These notes report only estimates from a machine-learned model of what the named methods would give, not calculations or measurements. Some random noise has been added.

Density functional theory with estimated r2SCAN puts the segregation energy (best interface site versus semiconductor bulk, negative values favour pile-up) for MoAl5 on Si(111) with the Co interstitial at the interface (remark: an idealized interface) at about -2.60 eV.
What does estimated r2SCAN give for the segregation energy per dopant atom of Al occupying one Si site at the amorphous Hf0.9Si0.1O1.45N0.36/SiGe(001) interface (remark: an idealized interface; a learned potential made the glass)? about -0.46 eV.
Estimated HSE06 | O at an interstitial site paired with the La monovacancy at nearest-neighbour distance in rhombohedral LaAlO3 | neutral complex binding energy | 1.47 eV
With exchange and correlation described by estimated HSE06, the interstitial detachment energy (cost of moving the added interstitial far from the cluster, all species neutral) for interstitial Zr attached to the Zn4V complex in germanium is 2.2 eV.
Within estimated r2SCAN, the segregation energy (best interface site versus semiconductor bulk, negative values favour pile-up) for an interface between PtGe2 and Ge(111) containing Te on the Ge sublattice (remark: an idealized interface) comes to -2.9 eV.
Estimated HSE06 puts the binding energy (cost of moving the two defects far apart, all species neutral) for the V_O defect next to the Te-on-O substitution in SrTiO3 (I4/mcm) at 1.06 eV.
For C at a site normally held by W and the Ga-on-W substitution in adjacent positions in the monolayer WSe2 lattice, the neutral binding energy (referenced to the two isolated neutral defects, positive if pairing is favoured) expected from estimated HSE06 is about 1.7 eV.
What does estimated HSE06 give for the association energy (energy released on pairing, with all species neutral) of BAs with the N-on-As substitution sitting right next to Cl occupying one As site? 1.7 eV.
The estimated r2SCAN+rVV10 data give the film-substrate work of separation (including relaxation, with the impurity remaining on the surface where it is more stable) for tungsten carbide-type TaN(10-10) coated with Ru(0001), with a sheet density of 1.2e15 Cl atoms per cm² at the boundary (remark: this method has passed no lab check, and failed one on pairs that react) as 1.4 J/m2.
Estimated HSE06 pairing energy (isolated neutral defects minus neutral pair, positive if bound) for a defect pair in Ge with substitutional Hf next to a single W atom replacing Ge: 1.2 eV.
In this work, the association energy (energy released on pairing, with all species neutral) for an extra Ni atom between lattice sites immediately neighbouring a single Mg atom replacing Si in HfSiO4 (I41/amd) at the estimated HSE06 level is 7.0 eV.
What does estimated HSE06 give for the neutral-pair binding energy of a single S interstitial with the Ta_i defect as its nearest neighbour in Si (Fd-3m)? 0.9 eV.
Q: What is the estimated HSE06 pair stabilization energy (energy saved by combining two neutral defects into a neutral complex) for one Au atom in an interstitial position and F substituting for O side by side in rutile TiO2? A: 1.6 eV.
Turning to substitutional Sn on the Si site located at the SiGe(001)/Ru (hcp) boundary (remark: an idealized interface), the estimated r2SCAN segregation energy (best interface site versus semiconductor bulk, negative values favour pile-up) amounts to 0.1 eV.
The estimated r2SCAN energy of segregation (dopant at the optimal interface site minus dopant in the semiconductor) for the H_i defect at the interface of SiGe(001) with an overlayer of V (remark: an idealized interface) is -1.7 eV.
Our estimated HSE06 estimate of the neutral-pair binding energy for substitutional S on the C site and the Na-on-Si substitution on neighbouring sites in SiC (P63mc) is 4.5 eV.
Note on the interface between Cu(111) and IrO2(101) (rutile structure) containing a sheet density of 2.0e14 O atoms per cm² (remark: not checked against measurements): film-substrate work of separation (including relaxation, with the impurity remaining on the surface where it is more stable) with estimated r2SCAN is 2.1 J/m².
